| crystal | symmetry | case | functional | remark | result |
|---|---|---|---|---|---|
| MoNi₃–c-BN(110) interface | - | - | ML-r²SCAN with HSE06 band edges | this method failed a lab check | electron barrier 3.02 eV |
| Si0.46875Ge0.53125/Si0.1875Ge0.8125 on Si0.5Ge0.5(001) | - | - | ML-HSE06 with spin–orbit coupling | this method failed a lab check | electron barrier from the first layer into the second 0.16 eV |
| SrSO₄ | I4₁/a | vacancy-mediated strontium self-diffusion, ion charge: 2, path: the easiest | ML-HSE06 on a learned potential's paths | - | migration barrier 2.25 eV |
| AlSi₃ on hafnium oxide, with 7 O/nm² at the interface | - | - | ML-r2SCAN | a learned potential made the glass | unrelaxed work of separation 3.25 J/m² |
| BaAgLa₂(100) surface | Cmcm | - | ML-r2SCAN | - | work function 2.57 eV |
| Al3ZnGaAs4S | R3m | - | ML-HSE06 | - | energy of formation -0.65 eV/atom |
| Na₃Li₃Sb₂Se₈(100) surface | I-43m | - | ML-r2SCAN | - | surface energy 0.25 J/m2 |
| copper(111) bonded to β-silicon nitride-structured silicon nitride (0001) | - | - | ML-r²SCAN+rVV10 | this method failed a lab check | work of separation 1.70 J/m² |
| PmSc₂S | Cmcm | neutral promethium vacancy, under promethium-rich conditions | ML-r2SCAN | - | defect formation energy 2.62 eV |
| Y2C on GaAs(001) | - | - | ML-r2SCAN | - | interface energy -1.88 J/m² |
| Si16O31 | C2 | - | ML-r²SCAN+U | - | shear modulus 39.3 GPa |
| tin(101) contact to ML gallium selenide | - | - | ML-r²SCAN+rVV10 with HSE06 band edges | this method failed a lab check | electron barrier 0.83 eV |
| Sb₃As₃F₁₆ | P2₁/c | - | ML-r2SCAN | - | hole mass 6.8 m_e |
| Co₂₀In₃B₆ | Fm-3m | - | ML-r2SCAN | - | shear modulus 83 GPa |
| BaRaCd₂Si₂S₈ | Ama2 | - | ML-r2SCAN | - | static permittivity 10.2 |
| Ba0.5Ca0.5Hf0.25Ti0.75O3/Ca0.5Pb0.5SnO3 on SrTiO3(001) | - | - | an ML model of a dielectric-dependent hybrid with spin–orbit coupling | this method failed a lab check | hole barrier from the first layer into the second -0.93 eV |
| Cs₃(CO₃)F | R-3c | oxygen vacancy | ML-HSE06 | further charges may be stable | transition level above valence band (+1/0) 2.37 eV |
| Ti₈Hg₇In | P4/mmm | neutral mercury vacancy, under mercury-rich conditions | ML-r2SCAN | - | defect formation energy 1.51 eV |
| NdDy₃Se₃N₂ | C2/c | - | ML-r2SCAN | - | electronic permittivity by r2SCAN 7.02 |
| Ta7Al8VIn16P8 | Fddd | - | ML-HSE06 | - | predicted band gap 0.00 eV |
| Sc₂Pd₅Bi₃(01-11) surface | P3m1 | - | ML-r2SCAN | - | surface energy 0.87 J/m2 |
| film of trigonal silicon nitride (10-10) on cubic copper(I) iodide (110) | - | - | ML-r²SCAN+rVV10 with HSE06 band edges | - | valence offset (film less substrate) -1.66 eV |
| tetragonal SmSF(001)/hexagonal molybdenum ditelluride (0001) interface | - | - | ML-r²SCAN+rVV10 | this method failed a lab check | work of separation 0.32 J/m² |
| Ca₃ScPt₄(110) surface | P4/mmm | - | ML-r2SCAN | - | work function 3.14 eV |